Estimates, from a fitted model

In what follows, the ML-estimated static relative permittivity of La2NiAs2PtO11 is taken as 17.2.

Panel (b): strontium magnesium tantalate (Pm-3m, #221), room-temperature ML-estimated static dielectric constant 30.8.

The standard ML-estimated static dielectric constant of Ca5Nb2O15Ta2 (P-3m1, #164) is 32.

-- ML-estimated static dielectric constant of BiFe0.94Cr0.06O3 (space group R3c, #161) is 38.2